# ML estimates for possibly hypothetical materials (not simulated directly)

With ML-DFT-r2SCAN, we obtain for CeBi6O4(AsO4)4 (space group P-1) an estimated minimum vertical gap between the valence and conduction bands of 0.8 eV.
Calculations on NbTa2Ti4Al3O20 (space group Cm) with ML-DFT-r2SCAN yield an estimated minimum vertical gap between the valence and conduction bands of 2.8 eV.
Calculations on CuMg2Ti2O7 (space group Imm2) with ML-DFT-HSE06 yield an estimated minimum vertical gap between the valence and conduction bands of 3.2 eV.
With ML-HSEsol, we obtain for In3AuPt2Zr3Li2 (space group I-4m2) an estimated minimum vertical gap between the valence and conduction bands of 1.4 eV.
With ML-DFT-HSE06, we obtain for BaSr3GeN4 (space group P-1) an estimated minimum vertical gap between the valence and conduction bands of 2.2 eV.
Calculations on ordered SrTe0.75Se0.25 (space group R-3) with ML-r2SCAN+rVV10 yield an estimated minimum vertical gap between the valence and conduction bands of 2.6 eV.
Calculations on MgCs2Te2 (space group Ibam) with ML-DFT-r2SCAN yield an estimated minimum vertical gap between the valence and conduction bands of 3.0 eV.
With ML-r2SCAN+rVV10, we obtain for Tl2PbPuSe4 (space group P2/m) an estimated minimum vertical gap between the valence and conduction bands of 0.3 eV.
With ML-DFT-HSE06, we obtain for Ga3KGeP4 (space group P63mc) an estimated minimum vertical gap between the valence and conduction bands of 1.7 eV.
Calculations on FrB2Cl7 (space group C2/c) with ML-r2SCAN+U yield an estimated minimum vertical gap between the valence and conduction bands of 5.9 eV.
Calculations on CTaN3 (space group I212121) with ML-DFT-HSE06 yield an estimated minimum vertical gap between the valence and conduction bands of 2.6 eV.
Calculations on UNaCl6 (space group R-3) with ML-r2SCAN+U yield an estimated minimum vertical gap between the valence and conduction bands of 2.3 eV.
With ML-DFT-HSE06, we obtain for caesium niobate (CsNbO3) (space group R-3) an estimated minimum vertical gap between the valence and conduction bands of 5.4 eV.
With ML-DFT-HSE06, we obtain for CoKH4 (space group Imma) an estimated minimum vertical gap between the valence and conduction bands of 2.8 eV.
With ML-DFT-HSE06, we obtain for GdKSe2 (space group R-3m) an estimated minimum vertical gap between the valence and conduction bands of 3.1 eV.
With ML-r2SCAN+U, we obtain for AlHfKO4 (space group P2/m) an estimated minimum vertical gap between the valence and conduction bands of 4.9 eV.